| Compound | Symmetry | Method | Formation energy [eV/atom] |
|---|---|---|---|
| YBiSeS2 | R3m | ML-optB86b-vdW | -1.2 |
| Co3Ni4 | P4/m | ML-DFT-r2SCAN | 0.0 |
| Ba6NiPd2Sr | R3 | ML-DFT-r2SCAN | -0.2 |
| LaNdO3 | R-3m | ML-DFT-r2SCAN | -3.6 |
| ScTi2B28 | P1 | ML-DFT-r2SCAN | -0.3 |
| HfTi2Sn3B2S9N2 | P312 | ML-DFT-r2SCAN | -1.1 |
| K7SbTe2 | P2/m | ML-r2SCAN+rVV10 | -0.9 |
| TiPd2Au2 | Cmmm | ML-DFT-r2SCAN | -0.4 |
| Na2MnBr4 | I-42m | ML-r2SCAN+U+rVV10 | -1.4 |
| PtBSn2 | Cmc21 | ML-r2SCAN+rVV10 | -0.1 |
| Cs2Mg3GeP4 | Cm | ML-DFT-HSE06 | -0.6 |
| Ta3Nb6ZnFe2Re9 | P-3m1 | ML-DFT-r2SCAN | -0.3 |
| Cr3CN2 | Immm | ML-DFT-r2SCAN | -0.4 |
| Mg12Zn12AgAu7 | R-3m | ML-DFT-r2SCAN | -0.3 |
| Hf2Zr3Se10 | P4nc | ML-DFT-r2SCAN | -1.5 |
| CuGaW2O8 | C2/c | ML-DFT-r2SCAN | -2.0 |